Estimates, from a fitted model

# ML-estimated formation enthalpy [eV/at.]; ML-estimated polycrystalline shear modulus [GPa]; ML-estimated point of fusion [kelvin]; ML-estimated bulk modulus K [GPa]
ErAg6Sb3, -0.24 22.0 1135 73
Li3AsSe3, -0.94 11.9 811 24
KB2PN4, -1.01 74 1438 110
Ge0.046Sn0.874Se, -0.42 16.7 938 32
Pr1.12Y0.88HfS5, -2.17 41.9 1847 80
AlSiRh2, -0.94 94 1964 220
MnAl2F8, -3.62 46.4 1150 90
CrSrSe3, -1.24 24.3 1334 54
Nb2.48As1.52, -0.64 85 2231 180
ErKLi2Cl6, -2.37 11.2 828 22
Na3SiPN4, -0.92 53 1411 90
scandium bromide (ScBr3), -1.99 10.0 1009 15
NdH3Se3, -0.85 14.5 743 27
GdO, -3.13 82 2836 150
Nb7Si, -0.21 75 2176 180
Ba2TaN3, -1.28 32.9 1796 68